Surrogate-model predictions for materials that may not exist (not calculations).

Y$_{2}$Hf$_{2}$N (P4/mmm, No. 123)
functional: ML-PBEsol
elastic shear modulus: 61 GPa

HGeBO$_{4}$ (I-4, No. 82), O vacancy
functional: ML-DD-RSH-CAM
remark: further charges may be stable
trap level E$_{t}$ − E$_{v}$ (0/+): 4.73 eV

CaTi$_{0.75}$Zr$_{0.25}$O$_{3}$–AgNbO$_{3}$ heterointerface, coherently strained to (001)-oriented SrTiO$_{3}$
functional: an ML model of a dielectric-dependent hybrid + spin-orbit coupling
remark: this method failed a lab check
barrier height for holes going from CaZr$_{0.25}$Ti$_{0.75}$O$_{3}$ to AgNbO$_{3}$: -1.06 eV

Cu(110) contact to 1L ZrSe$_{2}$
functional: ML-r2SCAN+rVV10
ideal work of separation (unrelaxed): 1.13 J/m²